YLuO3–CaHfO3 heterointerface, (001) orientation, at the in-plane lattice constant of GdScO3
functional: an ML model of a dielectric-dependent hybrid with spin–orbit coupling
remark: this method failed a lab check
electron barrier from the first layer into the second: -0.64 eV

cubic Mg16Se15 (I-43m)
functional: ML-HSE06
estimated band gap: 2.02 eV

YRuRhSi2 (I-4m2), (107) surface
functional: ML-r²SCAN
work function: 4.04 eV

interface between Mn3Ba and a-SiO2
functional: ML-r²SCAN
remark: a learned potential made the glass
unrelaxed work of separation: 1.93 J/m²